Estimates, from a fitted model

Columns: ML-estimated S-wave velocity [km·s⁻¹]; ML-estimated highest phonon frequency [cm⁻¹]; ML-estimated Debye temperature θ_D [K]; ML-estimated atomic volume [Å³/atom]; ML-estimated formation enthalpy [eV/atom]
Zn<sub>0.99</sub>Cd<sub>0.01</sub>S is 2.8 317 339 19.88 -1.05
YbGe<sub>2</sub>Br<sub>3</sub>Cl<sub>8</sub> is 1.4 412 143 30.7 -1.35
Al<sub>0.92</sub>In<sub>0.08</sub>SO<sub>5</sub>H is 3.9 2454 562 9.86 -2.05
ZrSbMo is 3.0 260 348 19.43 -0.56
Zn<sub>2</sub>SnAs<sub>3</sub> is 2.5 247 289 23.8 -0.25
Cu<sub>2</sub>Al<sub>0.2</sub>Ge<sub>0.8</sub>Se<sub>3</sub> is 2.1 360 251 21.6 -0.36
VIr<sub>5</sub>Os<sub>3</sub> is 3.3 231 418 13.92 -0.21
Na<sub>8</sub>Zn<sub>12.23</sub>Cu<sub>5.77</sub>Sb<sub>28</sub> is 1.8 214 200 25.6 -0.20
SmZr<sub>3</sub>W<sub>6</sub> is 2.3 291 284 19.22 -0.05
Sr<sub>3</sub>Mg<sub>2</sub>Sb<sub>4</sub> is 2.3 244 225 31.5 -0.94
Rb2ZrAg2Te4 is 1.4 221 139 34.0 -0.86
Re<sub>2</sub>RuC is 3.4 478 446 11.99 -0.09
Co<sub>3</sub>Ge<sub>2</sub>SbN<sub>3</sub> is 3.3 695 412 12.51 -0.07
AgAlSnSe<sub>4</sub> is 1.8 355 199 26.1 -0.60
K<sub>3</sub>YAs<sub>2</sub>S<sub>8</sub> is 1.9 466 210 27.4 -1.06
Mo<sub>4</sub>SiTe<sub>3</sub> is 2.1 458 230 21.0 -0.25
Zr0.61Ni0.39 is 2.1 237 247 18.14 -0.40
SnBMo is 3.4 617 408 14.41 -0.23
Cs<sub>2.75</sub>Rb<sub>8.25</sub>O<sub>3</sub> is 1.1 217 85.0 57.8 -0.74
AgGeSb2Pt2 is 1.6 228 195 20.2 -0.37
TaPd<sub>5</sub> is 2.4 222 313 14.87 -0.36
cubic TbSbRh (space group F-43m) is 2.2 191 245 21.2 -1.05
InCoS<sub>4</sub>O<sub>7</sub> is 2.5 1003 314 14.85 -1.27
Na3ICl2 is 2.0 179 236 26.5 -1.89
Tl<sub>2</sub>FeSnS<sub>4</sub> is 1.5 359 175 25.5 -0.51
NiNa3ClO4 is 2.6 937 340 13.93 -1.26
Sr<sub>2</sub>Zn<sub>0.85</sub>Mg<sub>0.15</sub>Sb<sub>2</sub> is 2.2 219 225 31.5 -0.90
Ba<sub>0.42</sub>Pt<sub>4</sub>Sb<sub>7.56</sub>Sn<sub>4.44</sub> is 2.0 184 219 25.1 -0.44
HoErPt is 1.6 177 183 23.8 -1.04
Hf0.8Zr0.2Cl4 is 1.5 408 160 27.7 -2.05